Surrogate-model predictions

[ML-estimated HSE06] C (Fd-3m), Pt on C's site next to a vacancy of C (remark: shallow levels aren't counted): position of the -2/-3 level above the VBM = 5.17 eV
[ML-predicted HSE06] wurtzite GaN, interstitial Cr atom with the O-on-N substitution as its nearest neighbour (remark: shallow levels aren't counted): energy of the +3/+2 transition above the valence band top = 0.99 eV